In0.3125Al0.25Ga0.4375As0.25P0.75/Ge0.90625Sn0.09375 on GaAs(001) | ML-HSE06+SOC (remark: this method failed a lab check) | band offset VBM(In₀.₃₁₂₅Al₀.₂₅Ga₀.₄₃₇₅As₀.₂₅P₀.₇₅) − VBM(Ge₀.₉₀₆₂₅Sn₀.₀₉₃₇₅): -1.20 eV
AlGaP (Al fraction 0.5)/In₀.₂₅Al₀.₃₇₅Ga₀.₃₇₅P interface, coherently strained to (110)-oriented GaAs₀.₅₆₂₅P₀.₄₃₇₅ | ML-HSE06+SOC (remark: this method failed a lab check) | band offset VBM(Al₀.₅Ga₀.₅P) − VBM(In₀.₂₅Al₀.₃₇₅Ga₀.₃₇₅P): -0.04 eV
In₀.₁₈₇₅Ga₀.₈₁₂₅As₀.₀₆₂₅Sb₀.₉₃₇₅/Zn₀.₂₅Cd₀.₅Mg₀.₂₅Se interface, coherently strained to (001)-oriented In₀.₉₃₇₅Al₀.₀₆₂₅As | ML-HSE06+SOC (remark: this method failed a lab check) | band offset VBM(In₀.₁₈₇₅Ga₀.₈₁₂₅As₀.₀₆₂₅Sb₀.₉₃₇₅) − VBM(Zn₀.₂₅Cd₀.₅Mg₀.₂₅Se): 1.68 eV
CdS/InAsP (P fraction 0.875) interface, coherently strained to (001)-oriented In₀.₇₅Al₀.₂₅P | ML-HSE06+SOC (remark: this method failed a lab check) | band offset VBM(CdS) − VBM(InAs₀.₁₂₅P₀.₈₇₅): -1.04 eV
InGaP (In fraction 0.375)/InGaP (In fraction 0.25) interface, coherently strained to (001)-oriented GaAs | ML-HSE06+SOC (remark: this method failed a lab check) | band offset VBM(In₀.₃₇₅Ga₀.₆₂₅P) − VBM(In₀.₂₅Ga₀.₇₅P): -0.05 eV
In₀.₁₈₇₅Ga₀.₈₁₂₅As₀.₆₈₇₅Sb₀.₃₁₂₅/InGaAs (In fraction 0.5) interface, coherently strained to (001)-oriented AlAs₀.₂₅Sb₀.₇₅ | ML-HSE06+SOC (remark: this method failed a lab check) | band offset VBM(In₀.₁₈₇₅Ga₀.₈₁₂₅As₀.₆₈₇₅Sb₀.₃₁₂₅) − VBM(In₀.₅Ga₀.₅As): 0.25 eV
InGaAs (In fraction 0.125)/InGaP (In fraction 0.4375) interface, coherently strained to (110)-oriented AlAs | ML-HSE06+SOC (remark: this method failed a lab check) | band offset VBM(In₀.₁₂₅Ga₀.₈₇₅As) − VBM(In₀.₄₃₇₅Ga₀.₅₆₂₅P): 0.51 eV
In₀.₈₁₂₅Ga₀.₁₈₇₅As₀.₆₈₇₅P₀.₃₁₂₅/In₀.₇₅Al₀.₁₈₇₅Ga₀.₀₆₂₅As interface, coherently strained to (001)-oriented InAs | ML-HSE06+SOC (remark: this method failed a lab check) | band offset VBM(In₀.₈₁₂₅Ga₀.₁₈₇₅As₀.₆₈₇₅P₀.₃₁₂₅) − VBM(In₀.₇₅Al₀.₁₈₇₅Ga₀.₀₆₂₅As): 0.03 eV
In₀.₄₃₇₅Ga₀.₅₆₂₅As₀.₁₈₇₅P₀.₈₁₂₅/In₀.₁₈₇₅Al₀.₅Ga₀.₃₁₂₅As interface, coherently strained to (001)-oriented GaAs | ML-HSE06+SOC (remark: this method failed a lab check) | band offset VBM(In₀.₄₃₇₅Ga₀.₅₆₂₅As₀.₁₈₇₅P₀.₈₁₂₅) − VBM(In₀.₁₈₇₅Al₀.₅Ga₀.₃₁₂₅As): -0.15 eV
In₀.₁₈₇₅Al₀.₁₂₅Ga₀.₆₈₇₅P/AlGaAs (Al fraction 0.3125) interface, coherently strained to (001)-oriented GaAs | ML-HSE06+SOC (remark: this method failed a lab check) | band offset VBM(In₀.₁₈₇₅Al₀.₁₂₅Ga₀.₆₈₇₅P) − VBM(Al₀.₃₁₂₅Ga₀.₆₈₇₅As): -0.26 eV
GaP/GaAsP (P fraction 0.375) interface, coherently strained to (110)-oriented GaAs | ML-HSE06+SOC (remark: this method failed a lab check) | band offset VBM(GaP) − VBM(GaAs₀.₆₂₅P₀.₃₇₅): -0.21 eV
In₀.₁₂₅Ga₀.₈₇₅As₀.₁₂₅Sb₀.₈₇₅/GaSb interface, coherently strained to (110)-oriented GaSb | ML-HSE06+SOC (remark: this method failed a lab check) | band offset VBM(In₀.₁₂₅Ga₀.₈₇₅As₀.₁₂₅Sb₀.₈₇₅) − VBM(GaSb): -0.04 eV
In0.6875Al0.3125As/GaAs on GaSb(001) | ML-HSE06+SOC (remark: this method failed a lab check) | band offset VBM(In₀.₆₈₇₅Al₀.₃₁₂₅As) − VBM(GaAs): -0.39 eV
ZnTe/Cd₀.₇₅Mg₀.₂₅Se₀.₉₃₇₅Te₀.₀₆₂₅ interface, coherently strained to (110)-oriented InP | ML-HSE06+SOC (remark: this method failed a lab check) | band offset VBM(ZnTe) − VBM(Cd₀.₇₅Mg₀.₂₅Se₀.₉₃₇₅Te₀.₀₆₂₅): 0.94 eV
In0.0625Al0.3125Ga0.625As0.25P0.75/AlAs0.625Sb0.375 on GaAs(110) | ML-HSE06+SOC (remark: this method failed a lab check) | band offset VBM(In₀.₀₆₂₅Al₀.₃₁₂₅Ga₀.₆₂₅As₀.₂₅P₀.₇₅) − VBM(AlAs₀.₆₂₅Sb₀.₃₇₅): -0.60 eV
Hg₀.₃₁₂₅Mg₀.₆₈₇₅Se₀.₉₃₇₅Te₀.₀₆₂₅/HgCdSe (Hg fraction 0.3125) interface, coherently strained to (110)-oriented GaSb | ML-HSE06+SOC (remark: this method failed a lab check) | band offset VBM(Hg₀.₃₁₂₅Mg₀.₆₈₇₅Se₀.₉₃₇₅Te₀.₀₆₂₅) − VBM(Hg₀.₃₁₂₅Cd₀.₆₈₇₅Se): -0.33 eV
Si0.8125Ge0.1875/Zn0.375Mg0.625S on Si0.15625Ge0.84375(001) | ML-HSE06+SOC (remark: this method failed a lab check) | band offset VBM(Si₀.₈₁₂₅Ge₀.₁₈₇₅) − VBM(Zn₀.₃₇₅Mg₀.₆₂₅S): 2.02 eV
CdSe/MgSe on GaSb(001) | ML-HSE06+SOC (remark: this method failed a lab check) | band offset VBM(CdSe) − VBM(MgSe): 0.70 eV
CdS₀.₂₅Se₀.₄₃₇₅Te₀.₃₁₂₅/AlAs interface, coherently strained to (001)-oriented InP | ML-HSE06+SOC (remark: this method failed a lab check) | band offset VBM(CdS₀.₂₅Se₀.₄₃₇₅Te₀.₃₁₂₅) − VBM(AlAs): -0.04 eV
InAlAs (In fraction 0.4375)/InAsP (P fraction 0.375) interface, coherently strained to (001)-oriented InP | ML-HSE06+SOC (remark: this method failed a lab check) | band offset VBM(In₀.₄₃₇₅Al₀.₅₆₂₅As) − VBM(InAs₀.₆₂₅P₀.₃₇₅): -0.23 eV
GaAsSb (Sb fraction 0.5)/ZnMgSe (Zn fraction 0.125) interface, coherently strained to (001)-oriented In₀.₀₉Ga₀.₉₁As | ML-HSE06+SOC (remark: this method failed a lab check) | band offset VBM(GaAs₀.₅Sb₀.₅) − VBM(Zn₀.₁₂₅Mg₀.₈₇₅Se): 2.22 eV
ZnSe/AlAsP (P fraction 0.75) interface, coherently strained to (001)-oriented GaAs | ML-HSE06+SOC (remark: this method failed a lab check) | band offset VBM(ZnSe) − VBM(AlAs₀.₂₅P₀.₇₅): -0.19 eV
In0.9375Ga0.0625As/Al0.75Ga0.25Sb on GaSb(001) | ML-HSE06+SOC (remark: this method failed a lab check) | band offset VBM(In₀.₉₃₇₅Ga₀.₀₆₂₅As) − VBM(Al₀.₇₅Ga₀.₂₅Sb): -0.27 eV
AlGaAs (Al fraction 0.1875)/InGaP (In fraction 0.8125) interface, coherently strained to (001)-oriented GaAs | ML-HSE06+SOC (remark: this method failed a lab check) | band offset VBM(Al₀.₁₈₇₅Ga₀.₈₁₂₅As) − VBM(In₀.₈₁₂₅Ga₀.₁₈₇₅P): 0.25 eV
MgSTe (Te fraction 0.25)/InGaAs (In fraction 0.125) interface, coherently strained to (001)-oriented In₀.₃₇₅Al₀.₆₂₅As | ML-HSE06+SOC (remark: this method failed a lab check) | band offset VBM(MgS₀.₇₅Te₀.₂₅) − VBM(In₀.₁₂₅Ga₀.₈₇₅As): -1.31 eV
In₀.₁₈₇₅Al₀.₃₁₂₅Ga₀.₅N/AlGaN (Al fraction 0.0625) interface, coherently strained to (0001)-oriented GaN | ML-HSE06+SOC (remark: this method failed a lab check) | band offset VBM(In₀.₁₈₇₅Al₀.₃₁₂₅Ga₀.₅N) − VBM(Al₀.₀₆₂₅Ga₀.₉₃₇₅N): 0.05 eV
In₀.₁₂₅Ga₀.₈₇₅As₀.₄₃₇₅Sb₀.₅₆₂₅/ZnSSe (Se fraction 0.8125) interface, coherently strained to (110)-oriented GaAs | ML-HSE06+SOC (remark: this method failed a lab check) | band offset VBM(In₀.₁₂₅Ga₀.₈₇₅As₀.₄₃₇₅Sb₀.₅₆₂₅) − VBM(ZnS₀.₁₈₇₅Se₀.₈₁₂₅): 1.85 eV
AlAsSb (Sb fraction 0.75)/InAlAs (In fraction 0.8125) interface, coherently strained to (110)-oriented GaSb | ML-HSE06+SOC (remark: this method failed a lab check) | band offset VBM(AlAs₀.₂₅Sb₀.₇₅) − VBM(In₀.₈₁₂₅Al₀.₁₈₇₅As): 0.17 eV
In₀.₃₇₅Al₀.₂₅Ga₀.₃₇₅As₀.₁₈₇₅Sb₀.₈₁₂₅/AlPSb (Sb fraction 0.5) interface, coherently strained to (001)-oriented InP | ML-HSE06+SOC (remark: this method failed a lab check) | band offset VBM(In₀.₃₇₅Al₀.₂₅Ga₀.₃₇₅As₀.₁₈₇₅Sb₀.₈₁₂₅) − VBM(AlP₀.₅Sb₀.₅): 0.88 eV
Ge/In0.9375Al0.0625P on Si0.875Sn0.125(110) | ML-HSE06+SOC (remark: this method failed a lab check) | band offset VBM(Ge) − VBM(In₀.₉₃₇₅Al₀.₀₆₂₅P): 0.83 eV
GaAs/AlGaAs (Al fraction 0.4375) interface, coherently strained to (001)-oriented InP | ML-HSE06+SOC (remark: this method failed a lab check) | band offset VBM(GaAs) − VBM(Al₀.₄₃₇₅Ga₀.₅₆₂₅As): 0.25 eV
Hg0.6875Mg0.3125Te/CdS0.375Te0.625 on CdTe(001) | ML-HSE06+SOC (remark: this method failed a lab check) | band offset VBM(Hg₀.₆₈₇₅Mg₀.₃₁₂₅Te) − VBM(CdS₀.₃₇₅Te₀.₆₂₅): 0.26 eV